Calculated results with some random noise added

monoclinic HfO2, Nb-on-Hf substitution in the first coordination shell of the Ba_Hf substitutional defect by approximate HSE06 (remark: the host may rearrange around Ba_Hf–Nb_Hf(+2); a lower state of Ba_Hf–Nb_Hf(+2) may be missing; the host may rearrange around Ba_Hf–Nb_Hf(+1)) → transition level above valence band (+2/+1) 0.88 eV
monoclinic ZrO2, Ge on Zr's site next to N on O's site by approximate HSE06 (remark: the host may rearrange around Ge_Zr–N_O(+7); Ge_Zr–N_O(+7) may not be converged; Ge_Zr–N_O(+5) has rearranged away from the named sites) → transition level above valence band (+7/+5) 0.78 eV